Surrogate-model predictions

| compound | method | remark | ideal work of separation [J/m^2] |
|---|---|---|---|
| Fd-3m YNi2(111) on R-3m PtCoO2(0001) | estimated r²SCAN+rVV10 | - | 5.5 |
| trigonal NiTe2 (0001)/hexagonal MoN (11-20) junction | estimated r²SCAN+rVV10 | - | 1.51 |
| rhombohedral MoS2 (0001)/orthorhombic OsAs2 (010) junction | estimated r²SCAN+rVV10 | - | 0.43 |
| hexagonal NdGa2 (0001)/tetragonal TaO2 (100) junction | estimated r²SCAN+rVV10 | - | 1.88 |
| P63/mmc Na3As(10-10) on P63/mmc BN(0001) | estimated r²SCAN+rVV10 | - | 0.21 |
| face-centered cubic Rh (100)/2H delafossite AgAlO2 (10-10) junction | estimated r²SCAN+rVV10 | this method failed a lab check: work of separation | 1.85 |
| tetragonal HfSiS (001)/tetragonal FePt (101) junction | estimated r²SCAN+rVV10 | - | 1.42 |
| cubic Laves phase PrMg2 (111)/3C-Ag (111) junction | estimated r²SCAN+rVV10 | - | 1.89 |
| cubic ThN (100)/orthorhombic MgTi2O5 (110) junction | estimated r²SCAN+rVV10 | this method failed a lab check: work of separation | 2.31 |
| Fm-3m Al(110) on C2/m Y2Si2O7(110) | estimated r²SCAN+rVV10 | this method failed a lab check: work of separation | 0.94 |
| P63/mmc ScTe(10-10) on I4/mmm Tb2O2Te(101) | estimated r²SCAN+rVV10 | this method failed a lab check: work of separation | 0.76 |
| hexagonal Sm (0001)/TiSi2 (010) (Fddd) junction | estimated r²SCAN+rVV10 | - | 2.76 |
| Cmcm CrB(010) on Pm-3m CsPbBr3(100) | estimated r²SCAN+rVV10 | this method failed a lab check: work of separation | 1.21 |
| trigonal Sc2C (0001)/cubic CoAl2O4 (111) junction | estimated r²SCAN+rVV10 | this method failed a lab check: work of separation | 2.74 |
| Im-3m Mo(110) on F-43m CdTe(110) | estimated r²SCAN+rVV10 | this method failed a lab check: work of separation | 1.82 |
| cubic GaN (110)/cubic ZnTe (100) junction | estimated r²SCAN+rVV10 | - | 1.06 |